These calculated values have been blurred a little, so none is exact

With approximate HSE06, we obtain for As on the Si sublattice adjacent to B occupying one Si site in α-quartz SiO2 a binding energy (positive if they attract) (As_Si(+1) + B_Si(-1) → As_Si–B_Si(0)) of 1.28 eV. With approximate HSE06, we obtain for the O vacancy as a nearest neighbour of Al at a site normally held by Y in cubic Y2O3 a pair binding energy at total charge +1 of 0.68 eV. Calculations on the oxygen vacancy paired with the oxygen vacancy in wurtzite BeO [P63mc] with approximate HSE06 yield a binding energy for all-neutral constituents of 0.5 eV. With approximate HSE06, we obtain for a vacancy on the B sublattice directly beside substitutional O on the N site in BN [F-43m] a reaction energy gain for O_N(+1) + v_B(-2) → O_N–v_B(-1) of 3.74 eV. With approximate HSE06, we obtain for substitutional In on the Cd site in the first coordination shell of substitutional Ag on the Cd site in zinc-blende CdTe a binding energy when E_F lies at mid-gap of 0.43 eV. With approximate HSE06, we obtain for substitutional Mg on the Ti sublattice beside substitutional F on the O sublattice in rutile TiO2 (remark: sensitive to the host's soft mode) a binding energy (positive if they attract) (Fermi level at the host's own trapped electron's level) of -0.19 eV. Calculations on Ga replacing a Mg atom paired with a N atom occupying an O site in MgO [Fm-3m] with approximate HSE06 yield a binding energy (positive if they attract) (Ga_Mg(-1) + N_O(-1) → Ga_Mg–N_O(-2)) of -0.37 eV. Calculations on a complex of lanthanum on the zirconium site and a H_i interstitial in m-ZrO2 with approximate HSE06 yield a binding energy with pair and constituents neutral of 4.14 eV.